# A fitted model's guesses (not first-principles results)

With ML-DFT (r2SCAN), we obtain for a-Ir0.86P0.1W0.04 (remark: a learned potential made the glass; the modulus is about 15% above a fully relaxed glass's) an elastic modulus (E) of 174 GPa.